Machine-learning estimates, not calculations

platinum(111) [Fm-3m] deposited on diiridium phosphide (100) [Fm-3m] was studied in ML-estimated r²SCAN+rVV10, where its work of separation (WoS) equals 4.4 J m-2.

Within ML-estimated r²SCAN+rVV10, Cmcm NbB(010) on P-3m1 Co2AlSi2(0001) is found to have a work of separation (WoS) of 4.5 J m-2.

Fd-3m LaNi2(110) on P63/mmc Os(0001) was studied in ML-estimated r²SCAN+rVV10, where its work of separation (WoS) equals 4 J m-2.

Co2FeSi(110) [Fm-3m] deposited on LaRh(001) [Cmcm] was studied in ML-estimated r²SCAN+rVV10, where its work of separation (WoS) equals 3 J m-2.

Within ML-estimated r²SCAN+rVV10, lanthanum bismuthide (100) [Fm-3m] deposited on lanthanum antimonide (100) [Fm-3m] is found to have a work of separation (WoS) of 1.3 J m-2.

Within ML-estimated r²SCAN+rVV10, triiron aluminide (111) [Fm-3m] deposited on scandium monosilicide (010) [Cmcm] is found to have a work of separation (WoS) of 3 J m-2.

Within ML-estimated r²SCAN+rVV10, Pt3Te4(0001) [R-3m] deposited on cesium tellurium chloride (110) [Fm-3m] (remark: this method failed a lab check: work of separation) is found to have a work of separation (WoS) of 0.2 J m-2.

P63/mmc CaIn2P2(0001) on P63/mmc Al5C3N(0001) was studied in ML-estimated r²SCAN+rVV10, where its work of separation (WoS) equals 0.8 J m-2.

Within ML-estimated r²SCAN+rVV10, strontium nitride iodide (10-11) [R-3m] deposited on lanthanum oxysulfide (01-11) [P-3m1] is found to have a work of separation (WoS) of 0.5 J m-2.

Within ML-estimated r²SCAN+rVV10, ThNi2(10-10) [P6/mmm] deposited on AgIn5Se8(001) [P-42m] (remark: this method failed a lab check: work of separation) is found to have a work of separation (WoS) of 1.9 J m-2.

silver metasilicate (001) [P212121] deposited on boron phosphide (100) [F-43m] was studied in ML-estimated r²SCAN+rVV10, where its work of separation (WoS) equals 2.2 J m-2.

zirconium digermanide (010) [Cmcm] deposited on HfRu(100) [Pm-3m] was studied in ML-estimated r²SCAN+rVV10, where its work of separation (WoS) equals 4.2 J m-2.